# Properties predicted by machine learning for real and hypothetical materials (not calculations)

orthorhombic ZrSi$_{2}$(010) on top of orthorhombic NdGaO$_{3}$(110) / ML-r2SCAN+rVV10 (remark: this method failed a lab check) / work of separation per unit area: 2.2 J/m^2